# Output of a DFT surrogate for known or invented materials (not simulated directly)

When monoclinic CsGeNaSSe2 [C2/m] is calculated with ML-r2SCAN+rVV10, the conduction-band effective mass is 0.95 m₀.
When a Cu3Ca/a-Al2O3 gate stack is calculated with ML-DFT-r2SCAN (remark: a learned potential made the glass), the work of separation W_sep without relaxation is 2.02 J/m2.
When the (102) surface plane of tetragonal aluminium orthophosphate [I-4] (from the bulk band edges) is calculated with ML-DFT-r2SCAN, the ionization energy is 9.82 eV.
We ran ML-DFT-PBEsol on cubic YZn3 [Pm-3m] and found that its electron-phonon resistivity at 300 K is 18.3 uOhm cm.
We ran ML-r2SCAN+rVV10 with HSE06 band edges on the BaO(100)/Mg2Ge(111) heterojunction, fit 2 and found that its valence band offset E_v(BaO) − E_v(Mg2Ge) is -3.01 eV.
We ran ML-DFT-r2SCAN on an isolated Cr impurity in cubic elemental tantalum [Im-3m] and found that its solution energy relative to the elemental solute is 0.47 eV.
We ran ML-DFT-r2SCAN on hexagonal Ga3Sb3V10 [P-62m] and found that its intraband plasma frequency is 1.41 eV.
We ran ML-r2SCAN+rVV10 on the (0001) surface plane of trigonal Br6HfNi [P-31c] and found that its ionization energy is 7.09 eV.
When amorphous P18Se60Te22 is calculated with ML-r2SCAN+rVV10 (remark: a learned potential made the glass), the Young modulus is 15.2 GPa.
We ran ML-DFT-HSE06 on monoclinic K3Sc2Se6U [C2/m] and found that its estimated band-gap energy is 1.09 eV.
We ran ML-r2SCAN+rVV10 with HSE06 band edges on TiSe(10-10) on a monoclinic HfZrO4(001) [ferroelectric hafnia (100)] substrate (remark: this method failed a lab check) and found that its electron Schottky barrier is 1.16 eV.
When Ir(100) on a KLaTe2(11-20) substrate, fit 2 is calculated with ML-r2SCAN+rVV10 with HSE06 band edges (remark: this method failed a lab check), the electron Schottky barrier is 0.72 eV.
We ran ML-r2SCAN with HSE06 band edges on a copper antisite on the tantalum site (Cu_{Ta}) in orthorhombic Cu2RbS4Ta [Ama2] (remark: further charges may be stable) and found that its acceptor level (0/-) above E_v is 1.10 eV.
We ran ML-DFT-r2SCAN on hexagonal HgRh3 [P6_3/mmc] and found that its bulk elastic modulus is 195 GPa.
We ran an ML model of the study of a defect (r2SCAN+rVV10, against HSE06's band edges) on a chromium substitutional on scandium (Cr_{Sc}) in cubic GeSc2Se4 [Fd-3m] (remark: further charges may be stable) and found that its ΔE_f of the defect at midgap under optimal growth conditions for its formation is 0.07 eV.
We ran an ML model of a dielectric-dependent hybrid+SOC on the β-AlInxGa1−xO3 (x = 0.25)/β-AlxIn1−xGaO3 (x = 0.5) heterojunction on a (010) β-Al0.5Ga1.5O3 substrate (remark: this method failed a lab check) and found that its valence band offset E_v(β-AlIn0.25Ga0.75O3) − E_v(β-Al0.5In0.5GaO3) is -0.31 eV.